a-CoNbB (atomic ratio Co:Nb:B = 83:8:9) by ML-r2SCAN meta-GGA (remark: a learned potential made the glass) → mass density 8.7 g/cm³
chalcopyrite-type CuN2P, Li incorporated on the Cu sublattice by ML-r2SCAN with HSE06 band edges (remark: further charges may be stable) → (+/0) CTL above the VBM 0.1 eV
CaO3Zr (I4/mcm), (110) facet by ML-r2SCAN meta-GGA → VBM depth below vacuum 5.5 eV
CeS2Tl (R-3m) by ML-r2SCAN+rVV10 (remark: without LO-TO splitting) → highest-frequency Γ mode without LO–TO splitting 254 cm^-1
N3Sr2V (Cmce), (010) facet, from the bulk band edges by ML-r2SCAN meta-GGA → VBM depth below vacuum 2.4 eV
LuO4Pu (P4/mmm) by ML-r2SCAN+U → enthalpy of formation -3.4 eV/atom
AgNi2Sc4Zn (R-3m) by ML-r2SCAN meta-GGA → bulk modulus B 99 GPa
Al2Cd3O12Ti3 (P1) by ML-r2SCANh → ion-clamped dielectric constant 4.7
F6RhZn (R-3) by ML-r2SCAN+U (remark: without LO-TO splitting) → highest-frequency Γ mode without LO–TO splitting 612 cm^-1
SnO monolayer/NbS2 interface by ML-r2SCAN+rVV10 with HSE06 band edges (remark: this method failed a lab check) → φBn 3.2 eV
SmRhTl4 (Cmcm) by ML-r2SCAN+rVV10 → enthalpy of formation -0.3 eV/atom
B2BeO4 (P2_1/m) by ML-r2SCAN meta-GGA → enthalpy of formation -2.6 eV/atom
CuPd(110) on MgF2(100) (rutile structure) by ML-r2SCAN+rVV10 (remark: this method failed a lab check) → reversible work per unit area to separate the interface into two free surfaces 0.4 J m⁻²
amorphous As23Se71Te6 by ML-r2SCAN+rVV10 (remark: a learned potential made the glass) → mass density 4.4 g/cm³
Ni3Sn4 (20-1)/Ag3PO4 (100) interface by ML-r2SCAN+rVV10 (remark: this method failed a lab check) → work per unit area to separate the interface into two free surfaces 1.7 J m⁻²
melt-quenched amorphous In11Zn10.7Sn9.2W5.9O63.2 by ML-r2SCAN+rVV10 (remark: a learned potential made the glass) → Young's modulus of elasticity 96 GPa
melt-quenched amorphous BN (atomic ratio B:N = 73:27, mass density 1.759 g cm⁻³) by ML-r2SCAN+rVV10 (remark: a learned potential made the glass) → Young's modulus of elasticity 148 GPa
O7Sr3W2 (Immm) by ML-r2SCAN+U → Drude plasma energy ħΩ_p 2.9 eV
AuNb3Pd (I4mm), (100) facet by ML-r2SCAN meta-GGA → specific surface energy 2.2 J m⁻²
SrO (100) deposited on cubic ZnS (110), coincidence cell 2 by ML-r2SCAN+rVV10 with HSE06 band edges → hole barrier from SrO into ZnS -0.2 eV
NbO2Rb (P-6m2) by ML-HSE06 hybrid DFT → estimated band gap 1.6 eV
Ba2Ge12S13Se3Si (Imm2) by ML-HSE06 hybrid DFT → ion-clamped dielectric constant 8
BiOI monolayer/ZrSiTe interface by ML-r2SCAN+rVV10 → Wad (unrelaxed) 0.2 J m⁻²
SrBi2O4 (100) deposited on MgF2 (100) by ML-r2SCAN+rVV10 with HSE06 band edges → hole barrier from SrBi2O4 into MgF2 5.1 eV
AgRbSe3U (Cmcm) by ML-r2SCAN+rVV10 → electron band mass 4 m₀
TaTe4 (100) on SrTiO3 (100) by ML-r2SCAN+rVV10 with HSE06 band edges (remark: this method failed a lab check) → φBn 1.6 eV
VCoSi/Ga2AsP (110) metal-semiconductor junction by ML-r2SCAN meta-GGA → interface energy E_int 1.7 J m⁻²
amorphous Ta86Nb14 oxynitride with 19% N by ML-r2SCAN meta-GGA (remark: a learned potential made the glass) → static relative permittivity 23
Cu(111) on MgF2(101) (rutile structure) by ML-r2SCAN+rVV10 (remark: this method failed a lab check) → reversible work per unit area to separate the interface into two free surfaces 0.5 J m⁻²
melt-quenched amorphous Si–Sc–Ti–Ta–O–N (27.9 at.% Si, 5.3 at.% Sc, 2.3 at.% Ti, 2.3 at.% Ta, 39.3 at.% O and 23.1 at.% N) by ML-r2SCAN meta-GGA (remark: a learned potential made the glass) → form. energy -2.3 eV/atom
antimonene monolayer/Pb (100) interface by ML-r2SCAN+rVV10 → Wad (unrelaxed) 0.4 J m⁻²
Rb2Li14Pb3O14 (Immm), interstitial H, in the growth that favours it most by ML-r2SCAN with HSE06 band edges (remark: further charges may be stable) → defect formation energy at mid-gap 0.4 eV